Neither calculated nor measured, every value below is a machine-learned model's estimate of what the named method would find. Some random noise has been added.

The table lists the estimated HSE06 pair stabilization energy (energy saved by combining two neutral defects into a neutral complex) for F on the S sublattice adjacent to an adsorbed S atom in monolayer WS2 as about 2.8 eV.
At the estimated HSE06 level, the pairwise binding energy for the nearest-neighbour pair of B at a site normally held by In and Ta at a site normally held by Ga in In0.5Ga0.5As, with In and Ga in alternate (001) planes (the real alloy is mostly random) (remark: all defects neutral) is about 0.0 eV.
The estimated HSE06 number for the neutral-pair binding energy of a single Cd vacancy directly beside an extra Pd atom between lattice sites in zinc-blende CdTe is 2.28 eV.
System: Ca on the W sublattice with an empty W lattice site as its nearest neighbour in monolayer WSe2; functional: estimated HSE06; pair binding energy (energy of the isolated neutral defects minus that of the neutral pair): 0.4 eV.
The value we adopt for the estimated HSE06 pair binding energy (energy of the isolated neutral defects minus that of the neutral pair) of the Te vacancy paired with an interstitial B atom at nearest-neighbour distance in zinc-blende ZnTe is about 2.91 eV.
In this work, the pairing energy (isolated neutral defects minus neutral pair, positive if bound) for Sb occupying one Se site and an added Cu atom on top of the layer on neighbouring sites in monolayer WSe2 at the estimated HSE06 level is about 1.8 eV.
Estimated HSE06 | one Be atom in place of a host Ti atom next to Zr occupying one Ti site in TiO2 (I41/amd) | defect binding energy (pair and separate parts all uncharged, positive means bound) | 0.1 eV
Within the estimated HSE06 approximation, the neutral-pair binding energy for a single Al atom replacing Ce and the Na_Ce substitutional defect on neighbouring sites in CeO2 (Fm-3m) takes the value about 0.2 eV.
When As substituting for O next to Ag at an interstitial site in cuprite Cu2O is treated with estimated HSE06, the defect binding energy (pair and separate parts all uncharged, positive means bound) is 2.0 eV.
Turning to the nearest-neighbour pair of an interstitial W atom and the Cl-on-Te substitution in zinc-blende CdTe, the estimated HSE06 pair dissociation energy (energy needed to split the neutral pair into isolated neutral defects) amounts to about 0.9 eV.
Our estimated HSE06 estimate of the pairwise binding energy for the first-neighbour pair formed by Nb at an interstitial site and substitutional O on the N site in Si3N4 (remark: all defects neutral) is 0.8 eV.
The neutral-pair binding energy obtained with estimated HSE06 for one Cr atom in place of a host W atom and Cr occupying one W site in adjacent positions in the monolayer WSe2 lattice is about 1.2 eV.
We consider the nearest-neighbour configuration of the Mo interstitial and the F interstitial in GaAs (F-43m), for which the estimated HSE06 binding energy (cost of moving the two defects far apart, all species neutral) is 1.6 eV.
